formula & method & remark & Young's modulus E [GPa] \\
\hline
amorphous Co76P24 & ML-DFT (r2SCAN) & a learned potential made the glass; the modulus is about 15% above a fully relaxed glass's & 170 \\